compound & space group & functional & remark & estimated volume deformation potential of the minimum direct band gap [eV] \\
\hline
TlLaMgBr6 & P-31c & ML-r2SCAN+rVV10 & - & 2.09 \\
Tl-1212 TlBa₂PrCu₂O₇ & - & ML-r²SCAN & 4f levels left out & -0.80 \\
triclinic LiIn₃Ga₁₂Cu₂Se₂₄ & P1̄ & ML-r²SCAN & - & -2.68 \\
Sr2GdNiO6 & P21/c & ML-r²SCAN & - & -0.79 \\
tetragonal Fr₂Co₂O₃ & I4₁/amd & ML-r2SCAN+U & - & -1.80 \\
monoclinic MnVHTeO₆ & P2₁/c & ML-r²SCAN & - & 4.16 \\
monoclinic SrCaMnGaO₅ & C2 & ML-r2SCAN+U & - & -1.42 \\
trigonal VTiBO₆ & P312 & ML-r²SCAN & - & -0.95 \\
monoclinic CaHAsO₄ & P2₁/m & ML-r²SCAN & - & -3.02 \\
orthorhombic Al₄Ge₃Te₃Se₂O₂ & Cmc2₁ & ML-r2SCAN+rVV10 & - & 1.45 \\
monoclinic BaLaFeVO₆ & Pc & ML-r2SCAN+U & - & 1.84 \\
monoclinic CdCa(CO₃)₂ & C2/c & ML-r²SCAN & - & -5.08 \\
tetragonal K₂PdSi₅S₁₂ & P4/mbm & ML-r2SCAN+rVV10 & - & 0.44 \\
orthorhombic BaAg₂Nb₂O₇ & Imm2 & ML-r²SCAN & - & 0.32 \\
monoclinic C₁₂H₁₆NbTc₂O₈ & C2/m & ML-r2SCAN+rVV10 & - & 0.25 \\
orthorhombic Ba₃Al₂As₄ & Pmm2 & ML-r2SCAN+rVV10 & - & 0.69 \\
monoclinic GaCrO₄F & C2/m & ML-r²SCAN & - & -1.01 \\
monoclinic BiAs₃O₉ & P2₁/m & ML-r²SCAN & - & -2.84 \\
triclinic Mn₆VNi₄PO₂₃ & P1̄ & ML-r2SCAN+U & - & -0.93 \\
orthorhombic ordered Ca₃Mg₀.₈₇₅Cd₀.₁₂₅O₄ & Fmmm & ML-r²SCAN & - & -4.52 \\
Rb2Cd2O3 & P-4 & ML-r²SCAN & - & -1.24 \\
tetragonal CrTiNbO₆ & P4₂nm & ML-r2SCAN+U & - & 1.96 \\
FeScCr2O6 & R3 & ML-r2SCAN+U & - & 0.42 \\